K15Na5Ag4As6P2 (space group C2) by ML-DFT-r2SCAN → mean sound speed 2.20 km s⁻¹
PbS2Sc4Se (space group P2/m, no. 10) by ML-DFT-r2SCAN → mean sound speed 3.31 km s⁻¹